Calculated results with some random noise added

{"compound": "monoclinic ZrO2", "system": "C_O-Sc_Zr complex", "method": "approximate HSE06", "stabilization energy of the pair in C_O(+2) + Sc_Zr(-1) → C_O–Sc_Zr(+1) [eV]": 0.79}
{"compound": "alpha-Al2O3", "space_group": "R-3c", "system": "Cl_O-La_Al pair", "method": "approximate HSE06", "binding energy of the neutral pair [eV]": 0.69}
{"compound": "3C-SiC", "space_group": "F-43m", "system": "B substituting for C as a nearest neighbour of the P-on-Si substitution", "method": "approximate HSE06", "equilibrium binding energy at the valence band's top [eV]": 0.46}
{"compound": "monoclinic HfO2", "system": "Sr substituting for Hf as a nearest neighbour of an empty O lattice site", "method": "approximate HSE06", "remark": "the host may rearrange around Sr_Hf–v_O(+2); a lower state of Sr_Hf–v_O(+2) may be missing; the host may rearrange around Sr_Hf(0)", "energy gain upon Sr_Hf(0) + v_O(+2) → Sr_Hf–v_O(+2) [eV]": 1.28}
{"compound": "w-AlN", "system": "vacancy left by a missing N atom next to B occupying one Al site", "method": "approximate HSE06", "remark": "B_Al–v_N(-3) can rearrange into a lower defect; B_Al–v_N can rearrange into a lower defect", "energy gain upon B_Al(0) + v_N(-2) + e⁻ → B_Al–v_N(-3) [eV]": 0.92}
{"compound": "wurtzite GaN", "system": "nearest-neighbor pair of a vacancy on the N site and Cd at a Ga site", "method": "approximate HSE06", "binding energy when E_F lies at mid-gap [eV]": 1.9}
{"compound": "Hf0.5Zr0.5O2 in hafnia's polar orthorhombic form, with Hf and Zr in alternate (001) planes", "system": "nearest-neighbour configuration of the O vacancy and Mg on the Hf sublattice", "method": "approximate HSE06", "binding energy of the -2 complex [eV]": -0.17}
{"compound": "rock-salt MgO", "system": "Ga_Mg substitution next to a hydrogen atom at an interstitial site", "method": "approximate HSE06", "binding energy (Fermi level at the valence band's top) [eV]": -0.35}